Estimates for ideal, clean interfaces

ML-predicted r2SCAN+rVV10 predicts that R-3m MoB2(10-14) on P63/mmc LiO(10-10) (remark: this method failed a lab check: work of separation) has an interfacial work of separation of 1.1 J/m².